Formula & Theory & Remark & Work of interfacial separation per unit area [J/m^2] \\
\hline
V(110) on YB2(10−11) (aluminium diboride structure) & ML-r2SCAN+rVV10 & this method failed a lab check & 3.67 \\